Surrogate-model predictions for real and hypothetical materials (not first-principles results).

## tetragonal Nb3Tc2Ir3 (space group P4_2/n)
ML-DFT-r2SCAN results
modulus of elasticity: 316 GPa

## triclinic Zr2Tl2TeO6F14 (space group P1)
ML-DFT-r2SCAN results
E_g (r2SCAN, no SOC): 3.09 eV

## orthorhombic Gd3NSe (space group Pnma)
ML-r2SCAN+rVV10 results
volume per atom: 21.9 A^3/atom

## triclinic BaZnP2S7 (space group P-1)
ML-DFT-r2SCAN results
electron-polaron mass m_pol: 2.49 m_0

## P2O3(CrO4)2 (space group P21/c)
ML-DFT-r2SCAN results
shear wave velocity: 2.59 km s⁻¹

## LaNi3 on Ge(110)
ML-r2SCAN with HSE06 band edges results
remark: this method failed a lab check
Schottky barrier Φ_p: 0.11 eV

## orthorhombic Sn3GeS4 (space group Cmm2), at T = 300 K
ML-r2SCAN+rVV10 results
specific-heat-weighted anharmonic phonon linewidth in percent of frequency: 2.71

## tetragonal La2Pt3InSn4 (space group P-4m2)
ML-DFT-r2SCAN results
ε″ (interband, 1.5 eV): 19.1

## trigonal GeZnPbF6 (space group P3)
ML-DFT-r2SCAN results
C44: 17.8 GPa

## trigonal Hf2Mo2N (space group P3)
ML-DFT-r2SCAN results
ε″ (interband, 1.25 eV): 33.5

## Lu2MgNiO6 (space group C2/m)
ML-r2SCAN+U results
electron effective mass for density of states calculations: 4.3 m_0

## Al3Sc(111) on Al2SiO5(101) (andalusite structure)
ML-r2SCAN+rVV10 results
interlayer distance at the interface: 1.68 Å

## monoclinic Ba5Ca15Ti8N24 (space group C2/c)
ML-DFT-r2SCAN results
energy of cohesion: 5.14 eV per atom

## orthorhombic NbPt5 (space group Cmmm)
ML-DFT-r2SCAN results
Θ_D: 286 K

## rhombohedral Co2Ni4Cu (space group R-3m)
ML-DFT-r2SCAN results
degree of spin polarisation at the Fermi energy: -67 %

## orthorhombic Th4CHS (space group Imma)
ML-DFT-r2SCAN results
vibrational free energy at 1000 K: -375 meV atom⁻¹